Estimated by a model fitted to DFT

rutile SnO2 [P42/mnm], complex formed by W substituting for Sn and H at an interstitial site by surrogate HSE06 (remark: shallow levels aren't counted) → charge-state transition level (3+/2+) under the CBM 0.89 eV
polar orthorhombic HfO2 [Pca21], complex formed by B substituting for Hf and Ti substituting for Hf by surrogate HSE06 (remark: shallow levels aren't counted) → charge-state transition level (-/2-) under the CBM 2.07 eV
zinc-blende Si0.5Ge0.5 [F-43m], complex formed by I substituting for Si and O at an interstitial site, ordered alloy phase by surrogate HSE06 (remark: shallow levels aren't counted) → charge-state transition level (3+/+) under the CBM 0.87 eV
alpha-Al2O3 [R-3c], complex formed by P substituting for Al and Cu at an interstitial site by surrogate HSE06 (remark: shallow levels aren't counted) → charge-state transition level (3-/4-) under the CBM 0.06 eV
ordered Hf0.5Zr0.5O2 [Pc], complex formed by Lu substituting for Zr and K at an interstitial site, ordered alloy phase by estimated HSE06 (remark: shallow levels aren't counted) → charge-state transition level (+/0) under the CBM 5.1 eV
4H-SiC, complex formed by S substituting for Si and vanadium substituting for Si by ML-estimated HSE06 (remark: shallow levels aren't counted) → charge-state transition level (3+/2+) under the CBM 3.06 eV
diamond (C), complex formed by substitutional S and Na at an interstitial site by ML-HSE06 (remark: shallow levels aren't counted) → charge-state transition level (0/-) under the CBM 0.47 eV
diamond-cubic Ge, complex formed by Li at an interstitial site and Mn at an interstitial site by ML-predicted HSE06 (remark: shallow levels aren't counted) → charge-state transition level (2+/+) under the CBM 0.38 eV